# Properties predicted by machine learning for possibly hypothetical materials (not first-principles results)

When NiSn$_{4}$H$_{8}$N$_{6}$S$_{4}$ (P$\bar{1}$) is calculated with ML-HSE, the electronic permittivity is 4.76.